Surrogate-model predictions

ML-HSE06 predicts that Si occupying one Zr site next to an extra C atom between lattice sites in Hf0.5Zr0.5O2 in hafnia's polar orthorhombic form, with Hf and Zr in alternate (001) planes (remark: shallow levels aren't counted) has a transition level above valence band (+2/0) of 3.35 eV.

ML-predicted r2SCAN predicts that Cl_C + V_C complex in charge state 0 in C (Fd-3m) (diamond-cubic) has a migration barrier of 6.64 eV.

ML-predicted HSE06 gives the Ba_Ga-H_i complex in β-Ga2O3 a binding energy (attraction positive) for Ba_Ga(0) + H_i(+1) → Ba_Ga–H_i(+1) of 0.56 eV.

estimated HSE06 gives a nearest-neighbor pair of a K atom occupying a Si site and a C atom occupying a N site in beta-Si3N4 a E_B (neutral) of 2.54 eV.